Surrogate-model predictions

Crystal, Case, Method, Binding energy (Fermi level at mid-gap) [eV]
monoclinic HfO2, complex of substitutional boron on the hafnium sublattice and a missing hafnium atom, ML-estimated HSE06, 0.41